Estimated by a model fitted to DFT

Q: What does ML-r²SCAN+rVV10 give for I41md NbAs(001) on F-43m ZnSe(110) (remark: this method failed a lab check: work of separation)?
A: The work of separation W<sub>sep</sub> is 1.9 J/m².

Task: estimate the ML-r²SCAN+rVV10 result for R32 Ni3Se2(01-12) on I41/amd HfSiO4(100) (remark: this method failed a lab check: work of separation).
Answer: work of separation W<sub>sep</sub> 0.5 J/m²

Q: What does ML-r²SCAN+rVV10 give for a MnPt(001)/RuB<sub>2</sub>(110) stack?
A: The work of separation W<sub>sep</sub> is 3.8 J/m².

Task: estimate the ML-r²SCAN+rVV10 result for a Ca<sub>3</sub>WO<sub>6</sub>(001)/AlNbO<sub>4</sub>(001) stack.
Answer: work of separation W<sub>sep</sub> 1.3 J/m²

Task: estimate the ML-r²SCAN+rVV10 result for a Ta<sub>6</sub>S(100)/ScAlO<sub>3</sub>(001) stack (remark: this method failed a lab check: work of separation).
Answer: work of separation W<sub>sep</sub> 2.1 J/m²

Q: What does ML-r²SCAN+rVV10 give for R-3m PtCoO2(0001) on P4/mmm MnPd(001)?
A: The work of separation W<sub>sep</sub> is 5.5 J/m².

Task: estimate the ML-r²SCAN+rVV10 result for a LuMg(110)/Nb(110) stack.
Answer: work of separation W<sub>sep</sub> 3 J/m²

Task: estimate the ML-r²SCAN+rVV10 result for a ZnAl<sub>2</sub>S<sub>4</sub>(110)/CuInSe<sub>2</sub>(110) stack.
Answer: work of separation W<sub>sep</sub> 0.5 J/m²

Q: What does ML-r²SCAN+rVV10 give for a FeAl<sub>3</sub>Si<sub>2</sub>(100)/Mg<sub>2</sub>SiO<sub>4</sub>(100) stack (remark: this method failed a lab check: work of separation)?
A: The work of separation W<sub>sep</sub> is 1.3 J/m².

Task: estimate the ML-r²SCAN+rVV10 result for P-6m2 LiPd(10-10) on Imma BaPbO3(001) (remark: this method failed a lab check: work of separation).
Answer: work of separation W<sub>sep</sub> 2.4 J/m²

Q: What does ML-r²SCAN+rVV10 give for a Ta<sub>2</sub>Si(112)/SiO<sub>2</sub>(101) [I-42d] stack (remark: this method failed a lab check: work of separation)?
A: The work of separation W<sub>sep</sub> is 2.9 J/m².

Task: estimate the ML-r²SCAN+rVV10 result for P63/mmc InGaO3(11-20) on Fm-3m NaBr(110).
Answer: work of separation W<sub>sep</sub> 0.8 J/m²

Q: What does ML-r²SCAN+rVV10 give for Im-3m V(110) on P3121 Te(10-10) (remark: this method failed a lab check: work of separation)?
A: The work of separation W<sub>sep</sub> is 3.1 J/m².

Q: What does ML-r²SCAN+rVV10 give for a CuAlTe<sub>2</sub>(110)/Rb<sub>2</sub>Te(110) stack?
A: The work of separation W<sub>sep</sub> is 0.5 J/m².

Q: What does ML-r²SCAN+rVV10 give for Fm-3m Rh(111) on I4/mcm Ta2Ni(211)?
A: The work of separation W<sub>sep</sub> is 6.2 J/m².

Task: estimate the ML-r²SCAN+rVV10 result for P21/c MoO2(10-1) on Pm-3m ThRh3(111).
Answer: work of separation W<sub>sep</sub> 2.6 J/m²

Task: estimate the ML-r²SCAN+rVV10 result for a V<sub>3</sub>Sb(100)/Ag(111) stack.
Answer: work of separation W<sub>sep</sub> 2.2 J/m²

Q: What does ML-r²SCAN+rVV10 give for a V<sub>6</sub>Si<sub>5</sub>(011)/MgI<sub>2</sub>(0001) stack (remark: this method failed a lab check: work of separation)?
A: The work of separation W<sub>sep</sub> is 0.4 J/m².

Q: What does ML-r²SCAN+rVV10 give for RuAl(110) deposited on ζ-Fe2N-structured V<sub>2</sub>C(110) (remark: this method has passed no lab check, and failed one on pairs that react)?
A: The work of separation W<sub>sep</sub> is 4.4 J/m².

Task: estimate the ML-r²SCAN+rVV10 result for a TiTe<sub>2</sub>(0001)/Hf<sub>5</sub>Te<sub>4</sub>(110) stack.
Answer: work of separation W<sub>sep</sub> 0.7 J/m²

Q: What does ML-r²SCAN+rVV10 give for a Ta<sub>2</sub>Ni(110)/LuPd(111) stack?
A: The work of separation W<sub>sep</sub> is 4.2 J/m².

Task: estimate the ML-r²SCAN+rVV10 result for P42/nmc ZrO2(100) on C2/c BiVO4(010).
Answer: work of separation W<sub>sep</sub> 1.4 J/m²

Task: estimate the ML-r²SCAN+rVV10 result for an Ag<sub>2</sub>F(10-10)/LaZn(110) stack.
Answer: work of separation W<sub>sep</sub> 3.1 J/m²

Task: estimate the ML-r²SCAN+rVV10 result for a Ni<sub>3</sub>Se<sub>2</sub>(10-11)/Ir<sub>4</sub>Si<sub>5</sub>(001) stack.
Answer: work of separation W<sub>sep</sub> 1.9 J/m²